Within ML-DFT (r2SCAN), RhGa4P4 (#1) is found to have a Drude plasma energy ħΩ_p of 2.3 eV.

Within ML-DFT (r2SCAN), LiCo2 (#227) is found to have a Drude plasma energy ħΩ_p of 6.2 eV.